| compound | method | volumetric mass density [g/cm³] |
|---|---|---|
| amorphous Si₀.₆₉Ta₀.₃₁O₁.₁₅N₀.₆₇ | an ML model of a learned potential | 4.4 |
| amorphous Si₀.₆₄La₀.₂₉Y₀.₀₇O₁.₃₂N₀.₃₃ | an ML model of a learned potential | 4.0 |